Estimates, from a fitted model

For each compound: ML-estimated energy of formation [eV/atom]; ML-estimated thermal conductivity [W/(m K)]; ML-estimated polycrystalline shear modulus [GPa]
Ca3As2 is -1.28, 2.84, 24.8
KHgCl3 is -1.40, 0.51, 8.5
Eu2Gd4Nd2SO10 is -3.57, 2.35, 55
LiAg2S2 (Pnma) is -0.52, 1.30, 15.9
SiPd5 is -0.41, 30.8, 55
Tl6OI4 is -0.63, 0.328, 7.3
Sc2MnTl2Se7 is -1.01, 0.71, 16.6
InAs3F18 is -2.28, 1.45, 8.4
Y2Sb3 is -0.99, 9.8, 33.3
Nb0.18Mo0.82B2 (P6/mmm, hexagonal) is -0.44, 51, 187
TiNb2O6 is -2.95, 2.65, 85
Ba3Mg2Ga3IN6 is -0.92, 2.32, 46.6
Fe2Ag5N3O13 is -0.55, 0.95, 14.7
SOF2 is -1.56, 1.44, 3.64
Zr(HS)3 is -0.80, 2.26, 12.0
Li2Ge3O7 is -2.14, 5.9, 56
Cu8Ni is -0.01, 202, 54
ordered Ga0.75Al0.25 is -0.05, 68, 30.1
Y4Pb3 (I-43d) is -0.67, 1.26, 32.3
HoH1.81O0.19 is -1.03, 28.4, 58
Na4PN3 is -0.53, 3.53, 30.2
YSH is -1.73, 5.4, 62
Sr2CO3F2 is -3.13, 1.91, 32.2
LaBi2 is -0.81, 11.9, 21.7
V0.08Pt0.92 is -0.08, 29.5, 75
ordered Hf1.5Ti4.5Bi2O15 is -2.93, 1.46, 72
Mg5Ge3 is -0.32, 4.63, 43.4
FeNa2GeO4 is -1.93, 3.14, 27.0
PdTe0.94S0.06 is -0.40, 12.2, 22.3
Cu2Ga is -0.10, 96, 48.7
Ge2Ir is -0.29, 18.0, 41.8
LuFeF6 is -3.40, 3.00, 26.8